Estimates from a network trained on simulations for known or invented materials (not simulated directly).

Q: What does ML-HSE06+SOC give for the Mg0.5625Cd0.4375Se–Zn0.5Cd0.5S0.125Se0.125Te0.75 heterointerface on In0.0625Al0.9375As(001) (remark: this method failed a lab check)?
A: The valence-band offset (first layer minus the second layer) is -1.34 eV.

Task: estimate the ML-HSE06+SOC result for the CdTe–Zn0.3125Cd0.1875Mg0.5Te heterointerface on InSb(001) (remark: this method failed a lab check).
Answer: valence-band offset (first layer minus the second layer) 0.22 eV

Q: What does ML-HSE06+SOC give for Hg0.5625Cd0.4375S/Hg0.3125Cd0.6875Se on GaSb(001) (remark: this method failed a lab check)?
A: The valence-band offset (first layer minus the second layer) is -0.17 eV.

Q: What does ML-HSE06+SOC give for AlAs0.6875P0.3125/In0.4375Al0.5625As0.75Sb0.25 on MgS(110) (remark: this method failed a lab check)?
A: The valence-band offset (first layer minus the second layer) is -1.01 eV.